Calculated results with some random noise added

A single Fe atom replacing Ga directly beside an interstitial N atom in wurtzite GaN was studied in approximate HSE06, where its binding energy of the +1 complex equals 0.74 eV.